Estimates for ideal, clean interfaces

estimated r²SCAN+rVV10 gives C2/m Hf2Te(001)/Pm-3m Cu3Au(100) a separation work of 1.88 J m-2.
estimated r²SCAN+rVV10 gives Pm-3m MgPd(110)/Pa-3 SrN2O6(110) (remark: this method failed a lab check: work of separation) a separation work of 0.59 J m-2.
estimated r²SCAN+rVV10 gives P6/mmm ThIr5(0001) on P-3m1 Ta2C(0001) a separation work of 6.69 J m-2.
estimated r²SCAN+rVV10 predicts that Cmcm BaPd(010) on I41md NbP(101) has a separation work of 1.95 J m-2.
estimated r²SCAN+rVV10 predicts that Fm-3m YSe(100) on I-42d MgGeP2(101) (remark: this method failed a lab check: work of separation) has a separation work of 0.99 J m-2.
estimated r²SCAN+rVV10 predicts that P4_2/mnm IrO2(100)/I4/mmm TiH2(112) has a separation work of 4.77 J m-2.
estimated r²SCAN+rVV10 predicts that Fm-3m Au(111)/Fm-3m Co2MnAl(111) has a separation work of 3.26 J m-2.
estimated r²SCAN+rVV10 predicts that Fm-3m Ag(111)/P4/mmm TiAlN2(001) [rock salt (100)] has a separation work of 1.77 J m-2.
estimated r²SCAN+rVV10 predicts that TiAl(101) bonded to N-terminated Ta2N(−12−11) (remark: this method has passed no lab check, and failed one on pairs that react) has an ideal work of separation (W_sep) of 3.89 J m-2.
estimated r²SCAN+rVV10 gives I4/m Hf5Te4(110)/Pbam Bi2Al4O9(010) (remark: this method failed a lab check: work of separation) a separation work of 1.14 J m-2.
estimated r²SCAN+rVV10 predicts that I4/mcm TiSb2(101)/I4/mmm Ca4P2O(001) (remark: this method failed a lab check: work of separation) has a separation work of 0.87 J m-2.
estimated r²SCAN+rVV10 predicts that P6/mmm TaB2(0001) on Pm-3m BaMoO3(110) has a separation work of 2.71 J m-2.
estimated r²SCAN+rVV10 predicts that P6_422 TaSi2(0001)/Pnma PdGe(101) has a separation work of 3.11 J m-2.
estimated r²SCAN+rVV10 predicts that P-3m1 Sb2Te(0001)/P4_2/mnm TaO2(100) has a separation work of 0.26 J m-2.
estimated r²SCAN+rVV10 predicts that Pm-3m TbMg(111)/I4/mmm In(001) has a separation work of 2.19 J m-2.
estimated r²SCAN+rVV10 predicts that Fm-3m ThSe(100)/P4_2/mnm MgF2(100) (remark: this method failed a lab check: work of separation) has a separation work of 0.56 J m-2.
estimated r²SCAN+rVV10 predicts that Fm-3m PbTe(110) on P213 RuSi(100) has a separation work of 1.32 J m-2.
estimated r²SCAN+rVV10 gives Fd-3m ZrMo2(100) on I41md NbP(001) a separation work of 4.74 J m-2.
estimated r²SCAN+rVV10 gives Fm-3m TbTe(100) on Fm-3m MgSe(100) (remark: this method failed a lab check: work of separation) a separation work of 0.49 J m-2.
estimated r²SCAN+rVV10 gives I4/mcm Ir3Si(110)/P4/nmm InBi(001) a separation work of 2.6 J m-2.
estimated r²SCAN+rVV10 gives Pm-3m SrHg(100)/C2/m Zn2V2O7(021) (remark: this method failed a lab check: work of separation) a separation work of 2.29 J m-2.
estimated r²SCAN+rVV10 predicts that Pm-3m HfIr3(100)/Pa-3 RuS2(100) (remark: this method failed a lab check: work of separation) has a separation work of 3.52 J m-2.
estimated r²SCAN+rVV10 predicts that Cmcm YGe3(010)/Fd-3m ZrMo2(111) has a separation work of 4.41 J m-2.
estimated r²SCAN+rVV10 predicts that Fd-3m YPt2(110)/Pm-3m HoTl(110) has a separation work of 3.11 J m-2.